Predictions of a model fitted to DFT (not calculations)

[ML-r2SCAN+rVV10 shifted to the HSE06 gap] RbLiLaCl5 in C2/c, no. 15: refractive index along the c axis at 589 nm = 1.6
[ML-r2SCAN shifted to the HSE06 gap+SOC] BaBi2Se4 in R-3m, no. 166: refractive index along the c axis at 589 nm = 4.0
[ML-r2SCAN+U shifted to the HSE06 gap] brownmillerite Sr2Fe2O5 in Ima2, no. 46: refractive index along the c axis at 589 nm = 2.1
[ML-r2SCAN shifted to the HSE06 gap+SOC] K3Na3SnI8 in R-3m, no. 166: refractive index along the c axis at 589 nm = 2.0
[ML-r2SCAN+rVV10 shifted to the HSE06 gap] F2PtSe2 in Immm, no. 71: refractive index along the c axis at 589 nm = 3.1
[ML-r2SCAN shifted to the HSE06 gap] K2ZnGe2O6 in C222_1, no. 20: refractive index along the c axis at 589 nm = 1.7
[ML-r2SCAN shifted to the HSE06 gap] CsF2PuO5 in Immm, no. 71: refractive index along the c axis at 589 nm = 1.8
[ML-r2SCAN shifted to the HSE06 gap] PbPaF7 in P2_1/m, no. 11: refractive index along the c axis at 589 nm = 1.7
[ML-r2SCAN+rVV10 shifted to the HSE06 gap] C16H20Fe4TeN4O20 in I-42m, no. 121: refractive index along the c axis at 589 nm = 1.8
[ML-r2SCAN+U shifted to the HSE06 gap] La3WO7 in Pmn2_1, no. 31: refractive index along the c axis at 589 nm = 2.3
[ML-r2SCAN shifted to the HSE06 gap] Ba2AgGaO6 in C2/m: refractive index along the c axis at 589 nm = 3.1
[ML-r2SCAN shifted to the HSE06 gap] YAc4N5 in I4, no. 79: refractive index along the c axis at 589 nm = 2.9